Estimates, from a fitted model

Columns: ML-estimated electron work function [eV]; ML-estimated hardness [GPa]; ML-estimated α_L [10⁻⁶ K⁻¹]; ML-estimated enthalpy of formation from the elements [eV/at.]; ML-estimated volume modulus [GPa]
V2O | 3.91, 9, 9.2, -1.47, 220
Pr(NiSb3)4 | 4.60, 4.9, 12.7, -0.32, 90
Hg(GaTe2)2 | 5.19, 1.7, 9.7, -0.38, 32
TiGe | 4.20, 8, 11.1, -0.68, 130
LiZrSN | 4.47, 6.2, 12.2, -1.75, 100
TlBi0.06Sb0.94Te2 | 4.74, 0.47, 20.1, -0.23, 33
BaCa3Se | 2.58, 1.0, 20.5, -0.92, 24
Eu2AsI | 3.08, 1.9, 19.8, -1.69, 32
Al4BY2 | 3.74, 5.9, 12.1, -0.51, 90
PrMn4Sb12 | 4.48, 3.1, 14.9, -0.27, 64
Sb3Te3H2C2Cl7 | 4.94, 0.9, 27.1, -0.29, 13
Pd0.03Ni0.97 | 5.07, 1.2, 13.0, -0.02, 190
GdS3 | 4.89, 2.9, 13.1, -1.55, 56
Gd2V | 3.26, 1.4, 12.2, 0.01, 46
Ta3Si | 4.12, 13, 6.3, -0.35, 210